Crystal; Theory; Remark; Barrier height Φ_Bn [eV]
rhombohedral LaCuO3(01-12)/rhombohedral copper aluminum oxide (01-12) interface; ML-r2SCAN+rVV10 with HSE06 band edges; this method failed a lab check; 2.47
monoclinic niobium diarsenide (20-1)/orthorhombic BaPdS2(010) interface; ML-r2SCAN+rVV10 with HSE06 band edges; this method failed a lab check; 0.32